Rough figures, taken from calculations and perturbed at random

When a nearest-neighbor pair of W at a Hf site and C at an O site in monoclinic HfO2 [P21/c] is calculated with approximate HSE06 (remark: C_O–W_Hf(+5) has rearranged away from the named sites; C_O–W_Hf can rearrange into a lower defect), the binding energy (positive if they attract) (C_O(+3) + W_Hf(+2) → C_O–W_Hf(+5)) is -0.13 eV.